formula  space group  system  method  remark  result
NiSc2O4  Cmc21  (010) surface  ML-r2SCAN+U  -  surface formation energy 1.4 J m⁻²
tetragonal Na5Al2Sb  I4/mcm, no. 140  -  ML-r2SCAN meta-GGA  -  estimated energy gap 0.0 eV
V3Ge/Si (111) contact, with interfacial Ge  -  -  ML-r2SCAN with HSE06 band edges  this method failed a lab check  E_c − E_F at the interface 0.4 eV
MnGeTeO6  P312  -  ML-HSE06 hybrid DFT  -  ΔE_f -1.5 eV per atom
orthorhombic AgGaSe2  -  Se-on-Ga antisite (SeGa)  ML-r2SCAN with HSE06 band edges  further charges may be stable  E(0/−) - E_VBM 0.8 eV
LuV2O6  Cm  -  ML-r2SCANh  -  estimated energy gap 1.7 eV
amorphous Ti87Ba13 oxide  -  -  ML-r2SCAN+rVV10  a learned potential made the glass  E 104 GPa
triclinic PoNbSbO6  P-1, no. 2  neutral O vacancy (VO), O-rich  ML-r2SCAN meta-GGA  -  energy of formation 2.8 eV
Pnma TiSi(110) on P21/m ZrS3(001)  -  -  ML-r2SCAN+rVV10  this method failed a lab check  W_sep 1.2 J m⁻²
cubic KBaCeSbO6  F-43m, no. 216  -  ML-r2SCAN meta-GGA  -  hole effective mass 2.0 m₀
monoclinic PuBr6F2  P21/c, no. 14  -  ML-HSE06 hybrid DFT  -  estimated energy gap 1.0 eV
Dy2(SO4)3  R-3  (0001) surface, from the bulk band edges  ML-r2SCAN+U  4f levels left out  ionization energy 8.4 eV